Approximate values: calculated results with some random noise added.

For the nitrogen-vacancy pair (N<sub>O</sub>–V<sub>O</sub>) in ferroelectric orthorhombic hafnium oxide (remark: a level of N_O–v_O may be missing), the binding energy (positive if they attract) (between neutral defects) at the approximate HSE06 level of theory is about 2.2 eV.
For C on O's site next to Sr on Hf's site in monoclinic HfO2 (P21/c) (remark: the host may rearrange around Sr_Hf(0)), the binding energy (positive if they attract) (between neutral defects) at the approximate HSE06 level of theory is 4.45 eV.
The approximate HSE06 value of the binding energy (positive if they attract) (between neutral defects) for the fluorine-vacancy pair (F<sub>O</sub>–V<sub>Zn</sub>) in zincite (zinc oxide) is about 3.10 eV.
For the fluorine-fluorine pair (F<sub>O</sub>–F<sub>O</sub>) in rutile tin dioxide, the approximate HSE06 binding energy (positive if they attract) (between neutral defects) is about -0.11 eV.
At the approximate HSE06 level, the binding energy (positive if they attract) (between neutral defects) for the aluminum-hafnium pair (Al<sub>Si</sub>–Hf<sub>Si</sub>) in β-silicon nitride (P6<sub>3</sub>/m) is 0.55 eV.
Note on O on Se's site next to O on Se's site in 2H-WSe2 (P63/mmc): binding energy (positive if they attract) (between neutral defects) with approximate HSE06 is about 0.07 eV.
